Estimates only: a machine-learned model predicted what each named method would give, and no value below is a calculation or measurement. Some random noise has been added.

Entry for C on a host lattice site at the interface of Ge (111) with an overlayer of ScGe (CrB type) (remark: an idealized interface): surrogate DFT (r2SCAN) interfacial segregation energy (energy at the preferred interface site, taking the semiconductor interior as zero) = -0.9 eV.
The surrogate DFT (r2SCAN) functional places the segregation energy for the In-on-Si substitution located at the Si (001)/CuSe$_{2}$ boundary (remark: an idealized interface) at -1.9 eV.
The predicted binding energy of the complex for neutral defects (positive = bound) for the complex formed by a Ru atom occupying a Ge lattice site and a Sn atom occupying a Si lattice site in zinc-blende SiGe (ordered mixed crystal), using surrogate hybrid DFT (HSE06), is -0.1 eV.
We consider the Ni_i–Pt_i pair in cubic yttrium(III) oxide, for which the surrogate hybrid DFT (HSE06) binding energy E_b (isolated defects minus complex) for neutral defects is about 2.00 eV.
Property: relaxed work of separation (cost per unit area of detaching the film, with the impurity on the more favourable face); system: the La (111)/Ti-ended TiB$_{2}$ (0001) stack with C at 1.50 monolayer coverage between the layers (remark: not checked against measurements); surrogate DFT (r2SCAN) value: 3.9 J/m^2.
With the surrogate hybrid DFT (HSE06) functional, the E_bind (neutral defects, energy cost of separating the pair) for N on Te's site next to interstitial O in ZnTe (F-43m) works out to 0.7 eV.
Density functional theory with surrogate DFT (r2SCAN) puts the interfacial segregation energy for Al on the Si sublattice where Pt$_{3}$Pb meets Si (001) (remark: an idealized interface) at -1.9 eV.
Using surrogate hybrid DFT (HSE06), we find that the binding energy of the complex (energy released on pairing) for neutral pair from neutral constituents for interstitial Ta next to interstitial vanadium in wurtzite ZnO (P63mc) is 0.7 eV.
For interstitial Pd where a-La$_{0.6}$Sc$_{0.4}$O$_{1.5}$ meets SiGe (001) (remark: an idealized interface; a learned potential made the glass), we find the surrogate DFT (r2SCAN) interface segregation energy (lowest-energy interface site minus semiconductor bulk site) to be about 0.09 eV.
In the case of a dopant-vacancy complex of composition S4V in Si with the Co_i defect attached (remark: all defects neutral), the stepwise interstitial binding energy from surrogate hybrid DFT (HSE06) is about 0.9 eV.
Modelling an overlayer of Au (111) on B-ended NbB$_{2}$ (0001) with S at 6.0 atoms per nm² at the buried interface (remark: this method has passed no lab check, and failed one on pairs that react) with surrogate r2SCAN+rVV10, one finds that the relaxed separation work (lower of the values for leaving the impurity on the film or on the substrate) is 0.4 J/m^2.
